Estimates from a network trained on simulations for known or invented materials:

[ML-r2SCAN+rVV10 with HSE06 band edges] Ag(001) on LiCl(001) (rock salt structure): Schottky barrier Φ_n = 3.64 eV
[ML-r2SCAN+rVV10 with HSE06 band edges] Zn (0001)/SiO2 (001) (α-cristobalite structure) interface: Schottky barrier Φ_n = 3.22 eV
[ML-r2SCAN+rVV10 with HSE06 band edges] Sb (0001)/TiO2 (001) (anatase structure) interface: Schottky barrier Φ_n = 0.25 eV
[ML-r2SCAN+rVV10 with HSE06 band edges] Zn (0001)/MgAl2O4 (001) (spinel type) interface: Schottky barrier Φ_n = 3.15 eV
[ML-r2SCAN+rVV10 with HSE06 band edges] Ag (111)/YF3 (111) (β-YF3 type) interface: Schottky barrier Φ_n = 4.26 eV
[ML-r2SCAN+rVV10 with HSE06 band edges] Sn (100)/LiCl (001) (rock salt type) interface: Schottky barrier Φ_n = 4.02 eV
[ML-r2SCAN+rVV10 with HSE06 band edges] Tl (0001)/Si2N2O (110) (sinoite type) interface: Schottky barrier Φ_n = 4.13 eV
[ML-r2SCAN+rVV10 with HSE06 band edges] Cr (110)/LiCl (110) (rock salt type) interface: Schottky barrier Φ_n = 2.83 eV
[ML-r2SCAN+rVV10 with HSE06 band edges] Ga (010)/BeAl2O4 (100) (olivine type) interface: Schottky barrier Φ_n = 4.61 eV
[ML-r2SCAN+rVV10 with HSE06 band edges] Cu(001) on InTaO4(−111) (wolframite structure): Schottky barrier Φ_n = 1.97 eV
[ML-r2SCAN+rVV10 with HSE06 band edges] Au (111)/SnO2 (110) (rutile type) interface: Schottky barrier Φ_n = -0.04 eV
[ML-r2SCAN+rVV10 with HSE06 band edges] Al3Sc(111) on SrO(001) (rock salt structure): Schottky barrier Φ_n = 1.35 eV
[ML-r2SCAN+rVV10 with HSE06 band edges] Sb(0001) on SrMoO4(112) (scheelite structure): Schottky barrier Φ_n = 1.27 eV
[ML-r2SCAN+rVV10 with HSE06 band edges] AgMg(110) on TeO2(101) (paratellurite structure): Schottky barrier Φ_n = 1.31 eV
[ML-r2SCAN+rVV10 with HSE06 band edges] K (110)/Li2O (110) (antifluorite type) interface: Schottky barrier Φ_n = 2.58 eV
[ML-r2SCAN+rVV10 with HSE06 band edges] Ru (0001)/AlF3 (01−12) (rhombohedral trifluoride type) interface: Schottky barrier Φ_n = 2.34 eV